Estimated by a model fitted to DFT

## hexagonal GaN, interstitial Co in the first coordination shell of the Al-on-Ga substitution
ML-predicted HSE06 results
remark: shallow levels aren't counted
+2/+1 level, VBM-referenced: 1.34 eV

## monoclinic HfO2, As on O's site next to Zr on Hf's site
estimated HSE06 results
binding energy (positive if they attract) (As_O(+3) + Zr_Hf(0) → As_O–Zr_Hf(+3)): 0.15 eV

## SiGe, ordered as zinc blende (the real alloy is random), antimony substituting for silicon next to an extra, interstitial manganese atom
ML-HSE06 results
binding energy (positive if they attract) (Sb_Si(+1) + Mn_i(+1) → Sb_Si–Mn_i(+2)): -0.21 eV

## alpha-quartz SiO2, Be_Si-N_O pair
ML-predicted HSE06 results
complex binding energy, Be_Si(+1) + N_O(+1) → Be_Si–N_O(+2): 4.27 eV

## monoclinic ZrO2, S on O's site next to interstitial Li
ML-estimated HSE06 results
E_B (neutral): 0.27 eV

## wurtzite ZnO, Ca_Zn-V_Zn complex
estimated HSE06 results
charge-conserving binding energy for Ca_Zn(0) + v_Zn(-1) → Ca_Zn–v_Zn(-1): 0.35 eV

## cubic BAs in F-43m, complex of substitutional Ga on the As sublattice and a Be atom at an interstitial site
ML-HSE06 results
stabilization energy of the pair in Ga_As(-2) + Be_i(0) → Ga_As–Be_i(-2): 0.12 eV

## theta-Al2O3 in C2/m, nearest-neighbour configuration of one Fe atom in an interstitial position and the Ga_Al substitutional defect
surrogate HSE06 results
remark: shallow levels aren't counted
ε(+3/+2) − E_V: 0.7 eV

## 4H-SiC, Sn substituting for Si as a nearest neighbour of the Sb_C substitutional defect
estimated HSE06 results
association energy for Sb_C(+1) + Sn_Si(0) → Sb_C–Sn_Si(+1): -0.46 eV

## orthorhombic Si2N2O, complex of Li in place of one Si atom and W substituting for Si
ML-estimated HSE06 results
charge-conserving binding energy for Li_Si(-1) + W_Si(+1) → Li_Si–W_Si(0): 2.94 eV

## silicon, one Pd atom in place of a host Si atom as a nearest neighbour of the Ni interstitial
ML-estimated HSE06 results
charge-conserving binding energy for Pd_Si(-1) + Ni_i(0) → Pd_Si–Ni_i(-1): 0.53 eV

## zinc-blende CdTe, Si_Te with a neighbouring V_Te with charge 0
estimated r2SCAN results
migration barrier: 1.38 eV

## hexagonal BN, Ga on the B site paired with Li substituting for B
surrogate HSE06 results
binding energy (positive if they attract) (Ga_B(0) + Li_B(-1) → Ga_B–Li_B(-1)): 0.63 eV

## tetragonal SrTiO3, Ta-on-Ti substitution and a vacancy on the Sr sublattice on neighbouring sites
ML-predicted HSE06 results
energy released by the reaction Ta_Ti(+1) + v_Sr(-2) → Ta_Ti–v_Sr(-1): -0.04 eV

## zinc-blende GaP, Mg on Ga's site next to Zr on Ga's site
estimated HSE06 results
fixed-charge binding energy for Mg_Ga(-1) + Zr_Ga(+1) → Mg_Ga–Zr_Ga(0): 0.42 eV

## HfSiO4 in I41/amd, 1NN complex of F at a site normally held by O with Be at a site normally held by Si
ML-estimated HSE06 results
remark: shallow levels aren't counted
ε(-1/-3) referenced to the valence band edge: 6.92 eV

## zinc-blende GaAs, first-neighbour pair formed by Br substituting for As and the Ga_As substitutional defect
ML-predicted HSE06 results
binding energy for Br_As(+2) + Ga_As(-2) → Br_As–Ga_As(0): 1.14 eV

## β-Si3N4 in P63/m, Sb_Si substitution paired with Ti in place of one Si atom
ML-predicted HSE06 results
binding energy of the pair in charge state -1: 0.42 eV

## HfZrO4 in Pc, Ca occupying one Zr site in the first coordination shell of a single C interstitial, an ordered alloy
ML-estimated HSE06 results
binding energy of the pair in charge state -2: 0.5 eV

## hexagonal La2O3, Hf_La-Be_i complex
ML-predicted HSE06 results
binding energy (positive if they attract) (between neutral defects): 0.39 eV

## bulk 2H-MoS2, W_Mo substitution beside an As_S substitution
surrogate HSE06 results
binding energy of the complex formed via As_S(-1) + W_Mo(0) → As_S–W_Mo(-1): -0.06 eV

## beta-Ga2O3 in C2/m, Mo_Ga-Fe_i pair
estimated HSE06 results
fixed-charge binding energy for Mo_Ga(+1) + Fe_i(+1) → Mo_Ga–Fe_i(+2): -0.39 eV

## 2H-AlN, defect pair of a vanadium interstitial defect and a vacancy on the N sublattice
ML-estimated HSE06 results
binding energy E_b (neutral pair from neutral constituents, > 0 is attractive): 2.87 eV

## diamond-cubic Ge, Ga_Ge-Cr_i pair
ML-estimated HSE06 results
remark: shallow levels aren't counted
transition level above valence band (+1/0): 0.41 eV